# Estimates from a network trained on simulations for materials that may not exist

| compound | method | remark | work of separation [J/m²] |
|---|---|---|---|
| body-centered cubic Mo(110) grown on orthorhombic AlGaN2(010) [wurtzite (10-10)], coincidence cell 3 | ML-r2SCAN+rVV10 | this method failed a lab check | 3.01 |
| Imm2 Cu2GeTe3(101) on Fm-3m SrSe(100) | ML-r2SCAN+rVV10 | this method failed a lab check | 0.50 |
| orthorhombic Ca3GeO(001) grown on monoclinic Y2GeO5(10-1) | ML-r2SCAN+rVV10 | this method failed a lab check | 1.30 |
| cubic TiW(110) [bcc (110)] grown on cubic CdTe(110) | ML-r2SCAN+rVV10 | this method failed a lab check | 1.97 |
| Pm-3m Sr3SnO(100) on Fd-3m MgAl2O4(110) | ML-r2SCAN+rVV10 | this method failed a lab check | 1.74 |
| Mn5Si3-type Ti5Si3(0001) grown on cubic BaSnO3(100), coincidence cell 3 | ML-r2SCAN+rVV10 | this method failed a lab check | 3.83 |
| tetragonal CoPt(001) grown on AlB2-type ThNi2(0001) | ML-r2SCAN+rVV10 | this method failed a lab check | 4.81 |
| cubic TaN(100) grown on tetragonal Cu2ZnSnSe4(100) | ML-r2SCAN+rVV10 | this method failed a lab check | 1.35 |
| cubic ZnTe(100) grown on cubic BaSnO3(100), coincidence cell 3 | ML-r2SCAN+rVV10 | this method failed a lab check | 1.04 |
| tetragonal Hf2Si(001) grown on cubic TiC(100) | ML-r2SCAN+rVV10 | this method failed a lab check | 3.96 |
| cubic TaC(100) grown on tetragonal Ba2OTe(001) | ML-r2SCAN+rVV10 | this method failed a lab check | 0.60 |
| P-1 HfZrO4(001) [baddeleyite (001)] on R-3m Sr3V2O8(01-15) | ML-r2SCAN+rVV10 | this method failed a lab check | 1.73 |
| cubic AlAs(111)A grown on orthorhombic perovskite NdScO3(100), coincidence cell 2 | ML-r2SCAN+rVV10 | this method failed a lab check | 1.75 |
| tetragonal MgF2(100) grown on B2 TbZn(100) | ML-r2SCAN+rVV10 | this method failed a lab check | 1.18 |
| cubic InP(110) grown on hexagonal Mg(10-10) | ML-r2SCAN+rVV10 | this method failed a lab check | 1.23 |
| rhombohedral Cs2O(0001) grown on scheelite HfGeO4(001) | ML-r2SCAN+rVV10 | this method failed a lab check | 0.33 |
| Pnma NiGe(101) on P-1 Bi4O7(010) | ML-r2SCAN+rVV10 | this method failed a lab check | 1.37 |
| antifluorite Ir2P(100) grown on tetragonal MgF2(100) | ML-r2SCAN+rVV10 | this method failed a lab check | 0.61 |
| rhombohedral MgTiO3(01-12) grown on tetragonal NbAs(001) | ML-r2SCAN+rVV10 | this method failed a lab check | 2.54 |
| wurtzite-stannite Cu2CdSiSe4(010) grown on tetragonal LaOBr(001) | ML-r2SCAN+rVV10 | this method failed a lab check | 0.27 |
| hexagonal Ru7B3(0001) grown on cubic LuNiSb(110) | ML-r2SCAN+rVV10 | this method failed a lab check | 3.61 |
| orthorhombic NiGe(101) grown on orthorhombic SrHfO3(001) | ML-r2SCAN+rVV10 | this method failed a lab check | 1.37 |
| monoclinic Bi2In4S9(100) grown on rutile-type RuO2(110) | ML-r2SCAN+rVV10 | this method failed a lab check | 0.79 |
| Fm-3m Ag(100) on F-43m VIrSb(110) | ML-r2SCAN+rVV10 | this method failed a lab check | 2.07 |